Machine-learning estimates, not calculations

P6$_2$22 NbGe$_2$(0001)/P6$_3$/mmc Os(10-10); ML-predicted r2SCAN+rVV10; work of separation W$_{sep}$ 4.92 J m⁻²
Ca(111)–HfGeO$_4$(001) (scheelite structure) interface; ML-predicted r2SCAN+rVV10 (remark: this method failed a lab check: a work of adhesion's change between two substrates); work of separation W$_{sep}$ 3.19 J m⁻²